Approximate values from a learned model for real and hypothetical materials

At the ML-r2SCAN with HSE06 band edges level, PtTe on β-Ga2O3(100) (remark: this method failed a lab check) shows an electron barrier of 1.06 eV.
At the ML-DFT (r2SCAN) level, V6Mo5As (space group Immm) shows a shear modulus of 86 GPa.
At the ML-DFT (r2SCAN) level, NaAg2S4 (space group P2/m) shows a formation energy of -0.32 eV per atom.
At the ML-r2SCAN+rVV10 level, ReOF2 (space group C2/m) shows a bulk modulus of 71 GPa.
At the ML-r2SCAN and r2SCAN+rVV10 level, Y2Mn2Te5 (space group P63/mmc) shows an electronic permittivity of 9.2.
According to ML-DFT (r2SCAN), Ag43Sn21Te16S20 glass (at.%) (remark: a learned potential made the glass) has a static dielectric constant of 25.6.
According to ML-r2SCAN with HSE06's shift, (La2O3)0.493(TeO2)0.507 glass (remark: a learned potential made the glass; this method failed a lab check) has an estimated Tauc gap of 3.81 eV.
According to ML-DFT (r2SCAN), Ba3Mg4ZnO8 (space group P-6c2) has a mean lattice thermal conductivity with one isotope of each element at 300 K by the Boltzmann equation in r2SCAN of 2.89 W/(m K).
At the ML-DFT (r2SCAN) level, the a-SiO2/a-HfO2 interface with Rb–Sc oxide interlayer (cation ratio 75:25) (remark: a learned potential made the glass; this method failed a lab check; the HfO2 is largely crystalline) shows a threshold shift of -1.669 V.
According to ML-DFT (r2SCAN), a (310)-oriented surface of Ba2CaSn9Te12 (space group I4132) has an ionization potential of 4.48 eV.
At the ML-r2SCAN+rVV10 level, Hf0.58Lu0.42O1.172N0.412 glass (remark: a learned potential made the glass) shows a Young's modulus of 141 GPa.
At the ML model of a dielectric-dependent hybrid with spin–orbit coupling level, YAl0.5In0.5O3/LaAl0.75Lu0.25O3 on LaAl0.75In0.25O3(001) (remark: this method failed a lab check) shows an electron barrier from the first layer into the second of -0.05 eV.
At the ML-r2SCAN+rVV10 with HSE06 band edges level, AlN(10-10) contacted by AlB2-type YSi2(10-10), lattice match 2 (remark: this method failed a lab check) shows an electron barrier of 2.45 eV.
At the ML-DFT (r2SCAN) level, barium hexafluorostannate (space group R-3m) shows an electronic permittivity by r2SCAN of 2.30.
According to ML-DFT (r2SCAN), Ba12MgAl3Zn23 (space group I4mm) has a bulk modulus of 32.1 GPa.
According to ML-hybrid DFT (HSE06), LaZn2NbN4 (space group I-42m) has an estimated band gap of 2.69 eV.